Calculated results with some random noise added

| Formula | Space group | Case | Method | Remark | Result |
|---|---|---|---|---|---|
| 4H-SiC | P63mc | Ge on Si's site next to interstitial O | approximate HSE06 hybrid DFT | - | association energy (positive if bound) for (Ge(Si)-Oᵢ)[1+] formed from Ge(Si)[0] + Oᵢ[1+] -0.09 eV |
| bixbyite In2O3 | Ia-3 | Si on In's site next to a vacancy of In | approximate HSE06 hybrid DFT | the host may rearrange around Si_In–v_In(+1) | (1+/2-) level relative to the valence band maximum 1.45 eV |
| cubic Sc₂O₃ | - | N(O)–Vac(O) | approximate HSE06 hybrid DFT | - | (4+/2+) level relative to the valence band maximum 1.49 eV |
| ZnSe (zinc selenide) | - | In(Zn)–Hᵢ | approximate HSE06 hybrid DFT | - | association energy (positive if bound) for (In(Zn)-Hᵢ)[2+] formed from In(Zn)[1+] + Hᵢ[1+] -0.38 eV |
| alpha-quartz SiO₂ | - | Fᵢ–Hᵢ | approximate HSE06 hybrid DFT | F_i can rearrange into a lower defect | association energy (positive if bound) for neutral defects 6.31 eV |
| rhombohedral YOF | - | migration of the C interstitial, -2 charge state | approximate r2SCAN meta-GGA | At the highest saddle the closed shell isn't the lowest electronic state | migration barrier within the (0 0 1) plane 2.91 eV |
| HfSiO4 | I41/amd | Zn migration by the interstitial mechanism, zircon-type, charge 0 | approximate r2SCAN meta-GGA | - | migration barrier along [0 0 1] 0.79 eV |
| baddeleyite-type HfO₂ | - | Nb(Hf)–S(O) | approximate HSE06 hybrid DFT | a level of Nb_Hf–S_O may be missing | (3+/1+) level's depth below the conduction band minimum 4.58 eV |
| wurtzite ZnO | P63mc | Al on Zn's site next to Si on Zn's site | approximate HSE06 hybrid DFT | - | association energy (positive if bound) for neutral defects -0.95 eV |
| hexagonal BN | - | Al(B)–O(N) | approximate HSE06 hybrid DFT | - | association energy (positive if bound) for (Al(B)-O(N))[1+] formed from Al(B)[0] + O(N)[1+] 1.14 eV |
| cassiterite (SnO₂) | - | Vac(Sn)–Hᵢ | approximate HSE06 hybrid DFT | the host may rearrange around v_Sn–H_i(0); v_Sn–H_i can rearrange into a lower defect; v_Sn(0) can rearrange into a lower defect; the host may rearrange around v_Sn(0); v_Sn can rearrange into a lower defect | association energy (positive if bound) for E_F at midgap 1.75 eV |
| BAs | F-43m | Zn migration by the interstitial mechanism, zinc-blende, charge +2 | approximate HSE06 hybrid DFT | - | energy barrier for three-dimensional migration 1.54 eV |
| monoclinic Ga₂O₃ | - | Al(Ga)–N(O) | approximate HSE06 hybrid DFT | - | association energy (positive if bound) for (Al(Ga)-N(O))[1-] formed from Al(Ga)[0] + N(O)[1-] -0.34 eV |
| AlAs (aluminum arsenide) | - | vacancy-assisted diffusion of substitutional Se on As sites, -2 charge state | approximate HSE06 hybrid DFT | - | energy barrier for three-dimensional migration 3.07 eV |
| GaN (gallium nitride) | - | Be(Ga)–Sn(Ga) | approximate HSE06 hybrid DFT | - | association energy (positive if bound) for E_F at midgap 0.69 eV |
| zircon-type ZrSiO₄ | - | migration of the Ca interstitial, +2 charge state | approximate r2SCAN meta-GGA | - | migration barrier along [0 0 1] 0.16 eV |
| rutile (TiO₂) | - | Ga(Ti)–Nb(Ti) | approximate HSE06 hybrid DFT | sensitive to the host's soft mode | association energy (positive if bound) for (Ga(Ti)-Nb(Ti))[0] formed from Ga(Ti)[1-] + Nb(Ti)[1+] -0.01 eV |
| rhombohedral LaAlO3 | R-3c | N on O's site next to interstitial H | approximate HSE06 hybrid DFT | the host may rearrange around N_O–H_i(+2) | (2+/0) level relative to the valence band maximum 0.99 eV |
| monoclinic ZrO₂ | - | Nb(Zr)–Vac(O) | approximate HSE06 hybrid DFT | - | (2+/1+) level's depth below the conduction band minimum 1.64 eV |
| ZnTe (zinc telluride) | - | migration of the Pt interstitial, neutral | approximate r2SCAN meta-GGA | - | energy barrier for three-dimensional migration 0.81 eV |
| AlN (aluminum nitride) | - | Si(Al)–Si(Al) | approximate HSE06 hybrid DFT | - | association energy (positive if bound) for (Si(Al)-Si(Al))[2+] formed from Si(Al)[1+] + Si(Al)[1+] -0.5 eV |
| hexagonal La2O3 | P-3m1 | Al on La's site next to interstitial H | approximate HSE06 hybrid DFT | - | (1+/1-) level relative to the valence band maximum 3.42 eV |
| InP (indium phosphide) | - | migration of the Ni interstitial, neutral | approximate r2SCAN meta-GGA | - | energy barrier for three-dimensional migration 0.44 eV |
| HfZrO4 | Pc | Mg migration by the interstitial mechanism, ordered ferroelectric, charge +2 | approximate HSE06 hybrid DFT | - | migration barrier along [1 0 0] 2.58 eV |